Estimates, from a fitted model

Columns: ML-estimated static dielectric constant; ML-estimated melting point [K]; ML-estimated Debye temperature θ_D [kelvin]; ML-estimated room-temperature thermal conductivity [W/(m K)]; ML-estimated modulus of compression [GPa]
Gd0.25Ce0.75CoO2.968 (gadolinium cerium cobalt oxide) (Pnma) | 22.4 1773 420 3.46 164
RbSiPO5 (Pna21) | 6.4 1331 510 2.10 72
Co0.3Fe0.7O4V2 | 15.7 1856 490 5.0 169
NdO6Sr2V | 18.1 1995 390 1.89 101
NaAl0.9Cd0.1O2 (sodium aluminum cadmium oxide) | 7.3 1657 520 4.05 81
K3Dy2Cl9 (potassium dysprosium chloride) | 7.0 941 190 1.03 19.0
K2O15Si6Zn2 | 6.3 1418 450 2.24 56
NiO9Sb2Sr3 (P-3m1) | 15.4 1986 410 2.82 139
Al0.72In0.28N | 9.8 2239 670 20.0 179
PbSn0.33Ti0.67O3 | 502 1397 310 1.67 92
Mg0.99Ti0.01PbO3 (magnesium titanium lead oxide) | 14.5 1632 410 5.7 141
YSnTaO6 (yttrium tin tantalum oxide) | 18.8 2213 480 4.56 172
Ge2NiO7Sr2 (P-42_1m) | 9.1 1840 400 2.44 94
LiNO2 | 5.8 524 360 2.54 25.7
Ba2LaAlO5 (barium lanthanum aluminum oxide) | 20.6 2041 360 1.63 98
BeScGeO4(OH) | 9.3 1521 630 4.85 128
GdZrTaO6 | 28.6 2339 450 3.02 163
CaGd2Zn2O6 (calcium gadolinium zinc oxide) | 18.9 1954 400 2.55 128
BeGaSiO4(OH) | 7.0 1478 690 6.1 131
Cu1.8In0.2O | 8.9 1329 230 2.43 104
MgZr2SnO6 (magnesium zirconium tin oxide) | 29.7 1776 460 2.24 128
Be2GeNd2O7 | 12.2 1851 530 3.51 155
Rb2TlCl5 (rubidium thallium chloride) | 8.0 685 140 0.69 13.5
Sr2CoGe0.8Si1.2O7 | 9.0 1747 430 2.00 100